Pb(001) on a NaCl(001) (rock salt structure) substrate; ML-r²SCAN+rVV10 with HSE06 band edges; electron barrier height: 2.87 eV
TiN(001) on a GaPO4(01−12) (berlinite structure) substrate; ML-r²SCAN+rVV10 with HSE06 band edges; electron barrier height: 1.82 eV